1. orthorhombic Ti<sub>3</sub>B<sub>4</sub>(001)/rhombohedral LaAlO<sub>3</sub>(10-14): ML-r²SCAN+rVV10 with HSE06 band edges (remark: this method failed a lab check) n-SBH 0.91 eV
2. W(110) [Im-3m]/cubic KH(100): ML-r²SCAN+rVV10 with HSE06 band edges (remark: this method failed a lab check) n-SBH 0.80 eV
3. P63/mmc Hf2S(0001) on P63/mmc BaAgP(10-10): ML-r²SCAN+rVV10 with HSE06 band edges (remark: this method failed a lab check) n-SBH 0.63 eV
4. Fm-3m Pt(100) on R-3m BaSiF6(11-20): ML-r²SCAN+rVV10 with HSE06 band edges (remark: this method failed a lab check) n-SBH 4.94 eV
5. cubic HoS(100)/tetragonal PtS(101): ML-r²SCAN+rVV10 with HSE06 band edges (remark: this method failed a lab check; 4f levels left out) n-SBH 0.73 eV
6. Pbcn W2C(010) on R3m InSe(0001): ML-r²SCAN+rVV10 with HSE06 band edges (remark: this method failed a lab check) n-SBH 0.42 eV
7. P63/mmc Ti(10-11) on P-3m1 CaMg2Bi2(0001): ML-r²SCAN+rVV10 with HSE06 band edges (remark: this method failed a lab check) n-SBH 0.32 eV
8. Pnma Ni2Si(100) on Fm-3m BaSe(100): ML-r²SCAN+rVV10 with HSE06 band edges (remark: this method failed a lab check) n-SBH 0.79 eV
9. P63/mmc NiSb(10-11) on Pnma YF3(010): ML-r²SCAN+rVV10 with HSE06 band edges (remark: this method failed a lab check) n-SBH 3.62 eV
10. tetragonal RuO<sub>2</sub>(110)/tetragonal MgGeAs<sub>2</sub>(001): ML-r²SCAN+rVV10 with HSE06 band edges (remark: this method failed a lab check) n-SBH 1.10 eV
11. cubic VRh<sub>3</sub>(110)/cubic Li<sub>3</sub>Sb(110): ML-r²SCAN+rVV10 with HSE06 band edges (remark: this method failed a lab check) n-SBH 0.65 eV
12. cubic InTe(100)/trigonal Mg<sub>3</sub>Sb<sub>2</sub>(10-11): ML-r²SCAN+rVV10 with HSE06 band edges (remark: this method failed a lab check) n-SBH 0.54 eV
13. P6/mmm FeSn(0001) on Cmc21 Al4CO4(110): ML-r²SCAN+rVV10 with HSE06 band edges (remark: this method failed a lab check) n-SBH 2.56 eV
14. cubic Co<sub>2</sub>MnSi(111)/rhombohedral InF<sub>3</sub>(01-12): ML-r²SCAN+rVV10 with HSE06 band edges (remark: this method failed a lab check) n-SBH 0.59 eV
15. cubic ScAs(100)/monoclinic Ag<sub>2</sub>SiS<sub>3</sub>(001): ML-r²SCAN+rVV10 with HSE06 band edges (remark: this method failed a lab check) n-SBH 1.11 eV
16. hexagonal WC(10-10)/cubic KBr(100): ML-r²SCAN+rVV10 with HSE06 band edges (remark: this method failed a lab check) n-SBH 3.96 eV